tetragonal NiMoTeO6 [P-42_1m, tetragonal] by ML-r2SCAN+rVV10 and r2SCAN → electron Frohlich coupling 3.45
Sr2Mg3PBrN2 [R-3m] by ML-DFT-r2SCAN → electron Frohlich coupling 1.36
tetragonal CuZn2CrS4 [I-42m, tetragonal] by ML-DFT-r2SCAN → electron Frohlich coupling 0.64
monoclinic Cd3Te2S [Cc, monoclinic] by ML-r2SCAN+rVV10 and r2SCAN → electron Frohlich coupling 0.341
monoclinic BaAl2Ge2O8 [P2_1/c, monoclinic] by ML-DFT-r2SCAN → electron Frohlich coupling 2.69
trigonal Ga2La4O9 [P-3c1, trigonal] by ML-DFT-r2SCAN → electron Frohlich coupling 2.25
RbDy(CO3)2 [C2/c] by ML-DFT-r2SCAN → electron Frohlich coupling 4.5
monoclinic Bi2(SeO4)(TeO3)2 [C2/c, monoclinic] by ML-DFT-r2SCAN → electron Frohlich coupling 4.6